Learned estimates of DFT results for known or invented materials (not first-principles results):

| formula | functional | remark | conduction band offset (CBO, Ca2Sm2O5 relative to 4H-SiC) [eV] |
|---|---|---|---|
| a-Ca2Sm2O5–4H-SiC interface | ML-r2SCAN with hybrid band edges | a learned potential made the glass; this method failed a lab check; 4f levels left out | -0.47 |